Rough figures, taken from calculations and perturbed at random

monoclinic HfO2, Sr–vacancy complex (Sr_Hf–V_O); approximate HSE; transition level above valence band (-1/-2): 5.15 eV